SiGe (Ge fraction 0.84375)/SiGe (Ge fraction 0.25) heterostructure grown on Ge(001) by ML-HSE06 + SOC (remark: this method failed a lab check) → electron barrier from the first layer into the second -0.60 eV
AlPSb (Sb fraction 0.0625)/AlGaAs (Al fraction 0.875) heterostructure grown on GaAs0.875P0.125(110) by ML-HSE06 + SOC (remark: this method failed a lab check) → electron barrier from the first layer into the second 0.33 eV
Hg0.375Cd0.125Mg0.5Te/CdSeTe (Te fraction 0.9375) heterostructure grown on CdTe(001) by ML-HSE06 + SOC (remark: this method failed a lab check) → electron barrier from the first layer into the second -0.03 eV
In0.375Al0.1875Ga0.4375As/Cd0.1875Mg0.8125S0.75Te0.25 heterostructure grown on InP(001) by ML-HSE06 + SOC (remark: this method failed a lab check) → electron barrier from the first layer into the second 0.64 eV